PdIrO₃ [Cmcm, orthorhombic] by ML-DFT-r2SCAN => elastic constant (C11) 336 GPa
Fe₃I₄Cl₂ [Amm2, orthorhombic] by ML-DFT-r2SCAN => elastic constant (C11) 35 GPa
Hf₃Mn₂In [P4/mmm, tetragonal] by ML-DFT-r2SCAN => elastic constant (C11) 289 GPa
Ni₄Au₂Zn₇ [C2/m, monoclinic] by ML-DFT-r2SCAN => elastic constant (C11) 212 GPa
Li₂MgTe₂O₈ [C2, monoclinic] by ML-r2SCAN+U => elastic constant (C11) 162 GPa
CaY₄Au₅ [P4/mmm, tetragonal] by ML-DFT-r2SCAN => elastic constant (C11) 124 GPa
Er₆CdSnAu₂S₁₄ [C2/m, monoclinic] by ML-DFT-r2SCAN => elastic constant (C11) 105 GPa
RuV₅ [Cmmm, orthorhombic] by ML-DFT-r2SCAN => elastic constant (C11) 344 GPa
Th₅Mg₂CuSnPb₃ [P2₁/m, monoclinic] by ML-DFT-r2SCAN => elastic constant (C11) 113 GPa
Ba₂Tc₃Ir₁₃Au₂ [P1, triclinic] by ML-DFT-r2SCAN => elastic constant (C11) 334 GPa
CaLaRh₂N₂ [P-4m2, tetragonal] by ML-DFT-r2SCAN => elastic constant (C11) 287 GPa
Li₃Sr₂US₆ [C2/m, monoclinic] by ML-DFT-r2SCAN => elastic constant (C11) 77 GPa